However they are worded, all statements below give machine-learned estimates of the named method's results, not calculations or measurements. Some random noise has been added.

For Be on Al's site next to interstitial Au in wurtzite AlN (P63mc), ML-estimated HSE06 hybrid DFT gives the association energy for neutral defects (positive if bound) as 3.0 eV.
As for a vacancy of Zn next to interstitial O in zinc-blende ZnSe (F-43m), the association energy (neutral defects, isolated defects minus complex) with ML-estimated HSE06 hybrid DFT comes out at about 0.91 eV.
This section concerns Mg at a site normally held by Si sitting between the Pt3Ga film and the Si(001) surface (remark: an idealized interface), whose interface segregation energy (referenced to the dopant inside the semiconductor, negative if the best interface site attracts it) in ML-estimated r2SCAN meta-GGA is -3.5 eV.
With ML-estimated r2SCAN meta-GGA, the interfacial dopant segregation energy for Te on a host lattice site at the plane of contact between HfOs (relaxed from COD 1523505) and Si(110) (remark: an idealized interface) is -1.62 eV.
Applied to the In(101)/Al-terminated AlB2(0001) (aluminium diboride type) boundary decorated with 7.2e14 F atoms per square centimetre (remark: not checked against measurements), ML-estimated r2SCAN meta-GGA gives the film-substrate work of separation (including relaxation, with the impurity remaining on the surface where it is more stable) as about 0.37 J/m².
ML-estimated r2SCAN meta-GGA puts the energy of segregation (dopant at the optimal interface site minus dopant in the semiconductor) for the Sc interstitial at the interface between TiSi and SiGe(001) (remark: an idealized interface) at about -2.6 eV.
The ML-estimated HSE06 hybrid DFT functional places the pairing energy (neutral defects, positive if bound) for a nearest-neighbor Ruᵢ–Cᵢ pair in α-SnO at 1.9 eV.
Method: ML-estimated HSE06 hybrid DFT; property: association energy (neutral defects, positive if bound); structure: a nearest-neighbor H<sub>i</sub>–Sn<sub>Si</sub> pair in zinc blende Si<sub>0.5</sub>Ge<sub>0.5</sub> (F-43m, cubic, modeled as an ordered alloy); value: 0.3 eV.
ML-estimated r2SCAN meta-GGA predicts the segregation energy (best interface site versus semiconductor bulk, negative values favour pile-up) for substitutional In on the Ge site placed at the Yb3Si5 (AlB2 type with ordered vacancies)-on-Ge(001) interface (remark: an idealized interface) to be about -0.9 eV.
Property: relaxed work of separation (cost per unit area of detaching the film, with the impurity on the more favourable face); system: the In(101)/ScPO4(100) (zircon type) stack with 11.4 F atoms per square nanometre between the layers (remark: not checked against measurements); ML-estimated r2SCAN meta-GGA value: about 0.4 J/m².
